Estimates, from a fitted model

Columns: ML-estimated Debye temperature [K]; ML-estimated shear modulus G [gigapascals]
Ca0.17Ba0.68Ir4As12, 300 67
NiOsP, 350 92
NiPrSi, 260 36.4
HfIrSi₀.₉₅O₀.₀₅, 310 113
Ni2Gd2Al, 260 34.4
Cr₁.₂₁Te₀.₆Se₁.₄, 240 29.9
Cs₆Gd₂Na₃O₁₅V₃, 260 22.9
BCd₄, 200 22.8